Surrogate-model predictions

{"formula": "wurtzite ZnO", "case": "extra Zn atom between lattice sites next to an interstitial Li atom", "xc": "estimated HSE06", "complex binding energy with E_F at mid-gap [eV]": -0.82}
{"formula": "HfSiO4", "sg": "I41/amd", "case": "Ge migration by the interstitial mechanism, zircon-type, charge +2", "xc": "estimated r2SCAN", "kinetic barrier to long-range diffusion [eV]": 0.94}
{"formula": "zircon, ZrSiO4", "case": "nearest-neighbor pair of Sr at a Si site and Re substituting for Zr", "xc": "surrogate HSE06", "binding energy (positive if they attract) (between neutral defects) [eV]": 4.68}
{"formula": "α-SnO", "case": "Si atom occupying a Sn site beside N substituting for O", "xc": "ML-HSE06", "binding energy associated with N_O(-1) + Si_Sn(0) → N_O–Si_Sn(-1) [eV]": 0.01}
{"formula": "3C-SiC", "sg": "F-43m", "case": "complex of Ga substituting for C and a missing C atom", "xc": "ML-HSE06", "binding energy for E_F pinned at the conduction band's bottom [eV]": 1.46}
{"formula": "bulk 2H-WSe2", "case": "nearest-neighbor pair of Ta at a W site and B replacing a W atom", "xc": "surrogate HSE06", "remark": "shallow levels aren't counted", "0/-1 thermodynamic level below the CBM [eV]": 1.23}
{"formula": "α-Al2O3", "case": "O atom at an interstitial site beside Zn replacing an Al atom", "xc": "ML-predicted HSE06", "binding energy (positive if they attract) (Zn_Al(-1) + O_i(+1) → Zn_Al–O_i(0)) [eV]": 0.95}
{"formula": "wurtzite AlN", "sg": "P63mc", "case": "Sr on Al's site next to Zn on Al's site", "xc": "estimated HSE06", "remark": "shallow levels aren't counted", "E(+1/0) − E_VBM [eV]": 0.63}
{"formula": "monoclinic HfO2", "case": "Na at an interstitial site immediately neighbouring a single Cu interstitial", "xc": "ML-estimated HSE06", "defect-pair binding energy for Cu_i(-1) + Na_i(-1) → Cu_i–Na_i(-2) [eV]": 0.33}
{"formula": "bixbyite In2O3", "case": "Se at a site normally held by O paired with a single Cd atom replacing In at nearest-neighbour distance", "xc": "estimated HSE06", "remark": "shallow levels aren't counted", "+3/+1 level relative to the VBM [eV]": 1.23}
{"formula": "ZnTe", "sg": "F-43m", "case": "Cl replacing a Te atom next to a Co interstitial", "xc": "surrogate HSE06", "energy released by the reaction Cl_Te(+1) + Co_i(+1) → Cl_Te–Co_i(+2) [eV]": -0.07}
{"formula": "β-Ga2O3", "case": "Au on interstitial sites carrying total charge -1", "xc": "ML-estimated HSE06", "diffusion barrier [eV]": 0.82}
{"formula": "zirconium nitride", "sg": "#225", "case": "vacancy-mediated vanadium diffusion on the Zr sublattice, rock-salt", "xc": "ML-predicted DFT-r2SCAN", "migration barrier [eV]": 3.77}
{"formula": "orthorhombic Si2N2O", "case": "N_O-N_Si complex", "xc": "ML-predicted HSE06", "remark": "shallow levels aren't counted", "ε(-2/-4) above the valence band maximum [eV]": 5.85}
{"formula": "bixbyite Y2O3", "case": "complex of La on the Y site and a Ti atom occupying an Y site", "xc": "ML-predicted HSE06", "remark": "shallow levels aren't counted", "ε(+1/0) − E_V [eV]": 3.76}
{"formula": "diamond-cubic Ge", "sg": "Fd-3m", "case": "1NN complex of an extra Li atom between lattice sites with the S_Ge substitutional defect", "xc": "ML-estimated HSE06", "remark": "shallow levels aren't counted", "transition level for +1/-1 relative to the VBM [eV]": 0.73}
{"formula": "diamond (C)", "case": "Ge in place of one C atom next to a Cr_i interstitial", "xc": "estimated HSE06", "remark": "shallow levels aren't counted", "ε(0/-1) above the valence band maximum [eV]": 4.59}
{"formula": "BeO", "case": "mobile interstitial P with charge -1, wurtzite", "xc": "ML-predicted r2SCAN", "activation energy for migration [eV]": 1.29}
{"formula": "zinc-blende GaSb", "case": "interstitial Cu and the Al_Ga substitutional defect side by side", "xc": "ML-HSE06", "charge-neutral pair binding energy [eV]": 0.04}
{"formula": "monoclinic ZrO2", "case": "nearest-neighbour pair of the O monovacancy and Fe occupying one Zr site", "xc": "ML-predicted HSE06", "binding energy associated with Fe_Zr(-2) + v_O(+1) → Fe_Zr–v_O(-1) [eV]": 1.07}
{"formula": "CaF2", "sg": "Fm-3m", "case": "nearest-neighbour configuration of the P-on-F substitution and As on the F sublattice", "xc": "ML-HSE06", "remark": "shallow levels aren't counted", "(-2/-4) level measured from the valence band maximum [eV]": 7.15}
{"formula": "ZnSe", "sg": "F-43m", "case": "vacancy-mediated Lu diffusion, zinc-blende, on Zn's site, paired with a vacancy of Zn, charge -1", "xc": "ML-r2SCAN", "energy barrier for diffusion (excluding formation) [eV]": 1.67}
{"formula": "SiGe, ordered as zinc blende (the real alloy is random)", "case": "As on Ge's site next to S on Ge's site", "xc": "surrogate HSE06", "binding energy of the neutral pair [eV]": 0.42}
{"formula": "zinc-blende GaAs", "sg": "F-43m", "case": "Lu on Ga's site next to a vacancy of Ga", "xc": "estimated HSE06", "complex binding energy for total charge -1 [eV]": 0.37}
{"formula": "rock-salt MgO", "case": "Be on Mg's site next to interstitial Co", "xc": "ML-HSE06", "remark": "shallow levels aren't counted", "+3/+2 ionization level above the VBM [eV]": 1.26}
{"formula": "silicon", "case": "N_Si-Mn_i pair", "xc": "estimated HSE06", "binding energy (positive if they attract) (between neutral defects) [eV]": 2.29}
{"formula": "rhombohedral YOF", "case": "interstitial Sb atom carrying total charge +3", "xc": "ML-HSE06", "activation energy for migration [eV]": 1.91}
{"formula": "GeO2", "sg": "P3121", "case": "As on interstitial sites in charge state +1, α-quartz", "xc": "estimated r2SCAN", "migration energy [eV]": 0.9}
{"formula": "α-quartz SiO2", "sg": "P3221", "case": "Se on O's site next to interstitial N", "xc": "ML-estimated HSE06", "energy released by the reaction Se_O(+1) + N_i(+1) → Se_O–N_i(+2) [eV]": 0.71}
{"formula": "zinc-blende BAs", "case": "interstitial Cr atom, q = 0", "xc": "surrogate r2SCAN", "hopping barrier for long-range diffusion [eV]": 2.26}
{"formula": "Cu2O", "sg": "Pn-3m", "case": "Ti on Cu's site next to W on Cu's site", "xc": "ML-predicted HSE06", "defect-pair binding energy for Ti_Cu(0) + W_Cu(0) → Ti_Cu–W_Cu(0) [eV]": 0.58}
{"formula": "h-BN", "sg": "P63/mmc", "case": "vacancy of N next to interstitial vanadium (V, which isn't a vacancy)", "xc": "ML-predicted hybrid DFT (HSE06)", "pair binding energy for (V_N-vanadium_i)³⁺ from V_N⁺ + vanadium_i²⁺ (isolated defects minus complex) [eV]": -0.97}